compound; method; remark; result
Ga0.75In0.25Sb/Al0.5Ga0.5As0.1875Sb0.8125 heterojunction, coherently strained to (110)-oriented AlAs0.25Sb0.75; ML-HSE06 with spin–orbit coupling; this method failed a lab check; conduction band step from In0.25Ga0.75Sb to Al0.5Ga0.5As0.1875Sb0.8125 0.3 eV
InAs0.8125P0.1875/Al0.9375Ga0.0625Sb on InAs(001); ML-HSE06 with spin–orbit coupling; this method failed a lab check; conduction band step from InAs0.8125P0.1875 to Al0.9375Ga0.0625Sb 1.3 eV
Ga0.25Al0.75As/AlAs heterojunction, coherently strained to (001)-oriented In0.1875Al0.25Ga0.5625As0.4375P0.5625; ML-HSE06 with spin–orbit coupling; this method failed a lab check; conduction band step from Al0.75Ga0.25As to AlAs -0.1 eV
Si0.4375Ge0.5625/Si0.40625Ge0.59375 on Si0.5Ge0.5(001); ML-HSE06 with spin–orbit coupling; this method failed a lab check; conduction band step from Si0.4375Ge0.5625 to Si0.40625Ge0.59375 0.0 eV
Al0.9375In0.0625N/Ga0.625Al0.375N heterojunction, coherently strained to (0001)-oriented ZnO; ML-HSE06 with spin–orbit coupling; this method failed a lab check; conduction band step from In0.0625Al0.9375N to Al0.375Ga0.625N -0.6 eV
AlP0.0625As0.9375/In0.3125Al0.6875As0.9375Sb0.0625 heterojunction, coherently strained to (001)-oriented GaAs; ML-HSE06 with spin–orbit coupling; this method failed a lab check; conduction band step from AlAs0.9375P0.0625 to In0.3125Al0.6875As0.9375Sb0.0625 0.1 eV
In0.0625Ga0.9375As0.5625Sb0.4375/AlAs heterojunction, coherently strained to (110)-oriented GaAs; ML-HSE06 with spin–orbit coupling; this method failed a lab check; conduction band step from In0.0625Ga0.9375As0.5625Sb0.4375 to AlAs 0.0 eV
In0.25Al0.75P0.4375Sb0.5625/Ga0.375In0.625As heterojunction, coherently strained to (110)-oriented CdS0.9375Te0.0625; ML-HSE06 with spin–orbit coupling; this method failed a lab check; conduction band step from In0.25Al0.75P0.4375Sb0.5625 to In0.625Ga0.375As -0.9 eV
GaAs0.5Sb0.5/AlAs0.5625Sb0.4375 on InAs(001); ML-HSE06 with spin–orbit coupling; this method failed a lab check; conduction band step from GaAs0.5Sb0.5 to AlAs0.5625Sb0.4375 0.5 eV
InAs0.5P0.5/In0.3125Al0.6875As0.9375P0.0625 on In0.81Al0.19As(001); ML-HSE06 with spin–orbit coupling; this method failed a lab check; conduction band step from InAs0.5P0.5 to In0.3125Al0.6875As0.9375P0.0625 0.7 eV
InSb0.125As0.875/Ga0.5Al0.5Sb heterojunction, coherently strained to (110)-oriented GaSb; ML-HSE06 with spin–orbit coupling; this method failed a lab check; conduction band step from InAs0.875Sb0.125 to Al0.5Ga0.5Sb 1.3 eV
Sn0.125Ge0.875/In0.125Al0.375Ga0.5As0.8125P0.1875 heterojunction, coherently strained to (001)-oriented GaAs; ML-HSE06 with spin–orbit coupling; this method failed a lab check; conduction band step from Ge0.875Sn0.125 to In0.125Al0.375Ga0.5As0.8125P0.1875 0.4 eV